Estimated by a model fitted to DFT

Fdd2 PdF4(100) on C2/m As2Te3(100) was studied in ML-predicted r2SCAN+rVV10, where its work of separation W_sep equals 1.12 J/m2.

Fd-3m ZrMo2(110) on P-43m Cu3TaSe4(110) was studied in ML-predicted r2SCAN+rVV10 (remark: this method failed a lab check: work of separation), where its work of separation W_sep equals 2.82 J/m2.

Within ML-predicted r2SCAN+rVV10, monoclinic TaSe₃(001) on tetragonal TiAl(101) is found to have a work of separation W_sep of 1.8 J/m2.

Within ML-predicted r2SCAN+rVV10, cubic LaRu₂(110) on rhombohedral Ti₅Al₂C₃(0001) is found to have a work of separation W_sep of 4.18 J/m2.

CrB-type NiB(010) on cubic NdB₆(111) was studied in ML-predicted r2SCAN+rVV10, where its work of separation W_sep equals 2.13 J/m2.

orthorhombic Ti₉Se₂(100) on cubic LaH₂(111) was studied in ML-predicted r2SCAN+rVV10, where its work of separation W_sep equals 1.89 J/m2.

Within ML-predicted r2SCAN+rVV10, tetragonal Ga₂AsP(001) [zincblende (100)] on cubic AlP(110) is found to have a work of separation W_sep of 1.24 J/m2.

Within ML-predicted r2SCAN+rVV10, F-43m BeTe(100) on F-43m HfPdSn(100) is found to have a work of separation W_sep of 1.52 J/m2.